Neural-network predictions for possibly hypothetical materials (not first-principles results)

When ScAl$_3$Ga$_9$P$_4$Pt$_6$ (space group No. 123) is calculated with ML-r2SCAN, the estimated band gap E$_g$ is 0.0 eV.
When P4$_2$/mnm RuO$_2$(110)/I4$_1$/amd TiO$_2$(112) is calculated with ML-r2SCAN+rVV10 (remark: this method failed a lab check), the ideal work of separation (W$_{sep}$) is 1.4 J m-2.
We ran ML-r2SCAN on BaAg$_2$As$_2$ (space group No. 139) (remark: without LO-TO splitting) and found that its highest Γ-point phonon frequency is 183 1/cm.
When YPa$_2$BWSe$_2$O$_{17}$ (space group No. 2) is calculated with ML-HSE06, the estimated band gap E$_g$ is 4.5 eV.
When Sr on Rh's site in Sr2RhSbO6 (space group P21/c) (in the growth that favours it most) is calculated with ML-r2SCAN with HSE06 band edges (remark: further charges may be stable), the defect formation energy at mid-gap is 1.7 eV.
When the In(001)–MoTe$_2$ monolayer interface is calculated with ML-r2SCAN+rVV10, the unrelaxed work of separation W$_{sep}$ is 0.4 J m-2.
We ran ML-r2SCAN with HSE06 band edges on a Zn$_{\mathrm{Al}}$ center in CaAl$_4$O$_7$ (space group No. 31) (remark: further charges may be stable) and found that its acceptor ionization energy (1-/0) is 1.9 eV.
We ran ML-r2SCAN on the boron–scandium anti-site defect pair in Sc$_2$B (space group No. 166) (charge: 0) and found that its antisite pair formation energy (nearby sites) is 6.5 eV.